Machine-learning estimates for known or invented materials

When the Sr-Y-Pd compound SrYPd (P4/nmm) is calculated with ML-r²SCAN, the interband ε2 (1.25 eV) is 21.0.
When the La-Zn-Ag-Au compound La5Zn2Ag4Au5 (C2/m) is calculated with ML-r²SCAN, the interband ε2 (1.25 eV) is 28.2.